Predictions of a model fitted to DFT (not calculations)

## Ir₃LaB₂ (P6/mmm, No. 191)
ML-r2SCAN results
fraction of daylight transmitted by a 10-nm-thick film: 22.9 %

## LaRhTiO (P4/nmm)
ML-r2SCAN results
fraction of daylight transmitted by a 10-nm-thick film: 33.0 %

## ZnBa₂Si (Imm2, No. 44)
ML-r2SCAN results
fraction of daylight transmitted by a 10-nm-thick film: 34.1 %

## Zr4AuC2Th (P-6m2)
ML-r2SCAN results
fraction of daylight transmitted by a 10-nm-thick film: 32.3 %

## CaIrLaGa2 (P4/nmm)
ML-r2SCAN results
fraction of daylight transmitted by a 10-nm-thick film: 28.7 %

## W₄AlS₈ (F4̄3m, No. 216)
ML-r2SCAN results
fraction of daylight transmitted by a 10-nm-thick film: 45.0 %

## Rh₄GeTe₃ (Cmcm, No. 63)
ML-r2SCAN results
fraction of daylight transmitted by a 10-nm-thick film: 26.2 %

## Rh₄PtNi₃ (P4/mmm, No. 123)
ML-r2SCAN results
fraction of daylight transmitted by a 10-nm-thick film: 14.5 %

## SrY₅P₂Ir₃Pt₅ (F4̄3m, No. 216)
ML-r2SCAN results
fraction of daylight transmitted by a 10-nm-thick film: 27.2 %

## PdHf₆As₂ (P6̄2m, No. 189)
ML-r2SCAN results
fraction of daylight transmitted by a 10-nm-thick film: 21.0 %

## PdLi₃ (Fm3̄m, No. 225)
ML-r2SCAN results
fraction of daylight transmitted by a 10-nm-thick film: 40.9 %

## Hg₂SeS (Pna2₁, No. 33)
ML-r2SCAN results
fraction of daylight transmitted by a 10-nm-thick film: 54.2 %

## Ag₂AsPd₂ (I4/mmm, No. 139)
ML-r2SCAN results
fraction of daylight transmitted by a 10-nm-thick film: 31.2 %

## Ga₂Au₃Cu₃ (R32, No. 155)
ML-r2SCAN results
fraction of daylight transmitted by a 10-nm-thick film: 21.1 %

## Al₂Ac₃Ge₂ (Immm, No. 71)
ML-r2SCAN results
fraction of daylight transmitted by a 10-nm-thick film: 25.8 %

## GaCo₂Ca₆ (Immm, No. 71)
ML-r2SCAN results
fraction of daylight transmitted by a 10-nm-thick film: 34.2 %